Approximate values from a learned model.

When a bismuth-on-gadolinium antisite defect in Gd4Bi3H9O15 [P1, triclinic] (in the growth that favours it most) is calculated with ML-r2SCAN with HSE06 band edges (remark: further charges may be stable), the formation energy (EF = Eg/2) is 0.3 eV.
We ran an ML model of the study of a defect (r2SCAN, against HSE06's band edges) on an iron dopant on a germanium site in germanium monoxide [F-43m, cubic] (remark: further charges may be stable) and found that its energy of formation of the defect with the Fermi energy at the gap centre, in the growth limit that favours it is 1.3 eV.